1. monolayer SnS2 on Pd(100): ML-r2SCAN+rVV10 unrelaxed work of adhesion 2.22 J/m²
2. TiS3 monolayer in contact with Ta2Se: ML-r2SCAN+rVV10 unrelaxed work of adhesion 0.44 J/m²
3. PtS2 monolayer in contact with 1T-TaS2: ML-r2SCAN+rVV10 unrelaxed work of adhesion 0.28 J/m²
4. GeS monolayer in contact with Td-WTe2: ML-r2SCAN+rVV10 unrelaxed work of adhesion 0.30 J/m²
5. Bi2Te3 monolayer in contact with Ti(10-10): ML-r2SCAN+rVV10 unrelaxed work of adhesion 4.45 J/m²
6. GeSe monolayer in contact with NiSi2(111): ML-r2SCAN+rVV10 unrelaxed work of adhesion 1.09 J/m²
7. WSSe monolayer (Se side down) in contact with HfTe2: ML-r2SCAN+rVV10 unrelaxed work of adhesion 0.27 J/m²
8. phosphorene monolayer in contact with graphite: ML-r2SCAN+rVV10 unrelaxed work of adhesion 0.34 J/m²
9. MoSi2N4 monolayer in contact with IrO2(110): ML-r2SCAN+rVV10 unrelaxed work of adhesion 0.51 J/m²
10. h-BN monolayer in contact with NiSi2(111): ML-r2SCAN+rVV10 unrelaxed work of adhesion 0.28 J/m²
11. SnSe monolayer in contact with IrO2(110): ML-r2SCAN+rVV10 unrelaxed work of adhesion 2.49 J/m²
12. MoSi2N4 monolayer in contact with RuAl(110): ML-r2SCAN+rVV10 unrelaxed work of adhesion 0.42 J/m²
13. WSSe monolayer (Se side down) in contact with Y(0001): ML-r2SCAN+rVV10 unrelaxed work of adhesion 1.45 J/m²
14. monolayer α-In2Se3 (tetrahedral In down) on NbC(100): ML-r2SCAN+rVV10 unrelaxed work of adhesion 0.48 J/m²
15. PtSe2 monolayer in contact with Cr(110): ML-r2SCAN+rVV10 unrelaxed work of adhesion 2.25 J/m²
16. MoS2 monolayer in contact with NiTe2: ML-r2SCAN+rVV10 unrelaxed work of adhesion 0.30 J/m²
17. SnS monolayer in contact with Ga(010): ML-r2SCAN+rVV10 unrelaxed work of adhesion 0.96 J/m²
18. HfS2 monolayer in contact with V(110): ML-r2SCAN+rVV10 unrelaxed work of adhesion 2.86 J/m²
19. monolayer PtSe2 on Ru(11-20): ML-r2SCAN+rVV10 unrelaxed work of adhesion 3.88 J/m²
20. ZrS2 monolayer in contact with Re(0001): ML-r2SCAN+rVV10 unrelaxed work of adhesion 1.76 J/m²
21. MoS2 monolayer in contact with Pd(111): ML-r2SCAN+rVV10 unrelaxed work of adhesion 1.46 J/m²
22. SnSe2 monolayer in contact with ZrSiSe: ML-r2SCAN+rVV10 unrelaxed work of adhesion 0.25 J/m²
23. antimonene monolayer in contact with Ag(100): ML-r2SCAN+rVV10 unrelaxed work of adhesion 0.89 J/m²
24. α-In2Se3 monolayer (octahedral In down) in contact with VSe2: ML-r2SCAN+rVV10 unrelaxed work of adhesion 0.25 J/m²